Machine-learning estimates, not calculations

monoclinic zirconia, Kᵢ-Nb_Zr complex / ML-estimated HSE06 (remark: shallow levels aren't counted) / (1+/0) CTL above the VBM 4.14 eV
baddeleyite-type hafnium oxide, Crᵢ-C_Hf complex / ML-estimated HSE06 / binding energy Eb ((C_Hf–Crᵢ)²⁻ formed from C_Hf²⁻ + Crᵢ⁰, positive = bound) 2.72 eV
monoclinic ordered Hf₀.₅Zr₀.₅O₂ (space group Pc), V_Hf-Sb_Hf complex, atomically ordered alloy / ML-HSE06 / binding energy Eb ((Sb_Hf–V_Hf)¹⁺ formed from Sb_Hf¹⁺ + V_Hf⁰, positive = bound) 0.33 eV
monoclinic IGZO (InGaZnO₄) (space group P2/m), Si_In-Be_Zn complex, atomically ordered alloy / estimated HSE06 (remark: shallow levels aren't counted) / (2+/1+) CTL above the VBM 0.22 eV
SiC (space group P63mc), I migration by the vacancy mechanism, 4H, on C's site, paired with a vacancy of C, charge -1 / ML-estimated r2SCAN / migration barrier 4.53 eV
α-quartz SiO2 (space group P3221), Ca on Si's site next to Ga on Si's site / surrogate HSE06 (remark: shallow levels aren't counted) / (0/1-) CTL above the VBM 2.31 eV
wurtzite GaN (space group P63mc), Sc on Ga's site next to interstitial Mn / ML-HSE06 / binding energy Eb (neutral defects, positive = bound) 0.35 eV
corundum (alumina), P_Al-Ge_Al complex / estimated HSE06 / binding energy Eb (neutral defects, positive = bound) 0.92 eV
tetragonal tin monoxide (SnO) (space group P4/nmm), Taᵢ migration, tetragonal, charge state +5 / ML-r2SCAN / migration barrier 1.37 eV
h-BN (space group P63/mmc), C on N's site next to interstitial Mn / estimated HSE06 (remark: shallow levels aren't counted) / (1+/0) CTL above the VBM 3.22 eV
HfSiO4 (space group I41/amd), Mg on Si's site next to a vacancy of Si / estimated HSE06 / binding energy Eb ((Mg_Si–V_Si)⁰ formed from Mg_Si⁰ + V_Si⁰, positive = bound) 1.88 eV
cubic silicon (Si) (space group Fd3̄m), migration of the Sr_Si–V_Si pair, diamond-cubic, charge state -4 / surrogate r2SCAN / migration barrier 2.59 eV
2H-molybdenum disulfide (space group P6₃/mmc), Coᵢ-Zr_Mo complex / ML-estimated HSE06 / binding energy Eb (Fermi level at the valence band maximum, positive = bound) 0.98 eV
zinc-blende GaAs (space group F-43m), Y on Ga's site next to a vacancy of Ga / surrogate HSE06 / binding energy Eb (Fermi level in the middle of the gap, positive = bound) 0.34 eV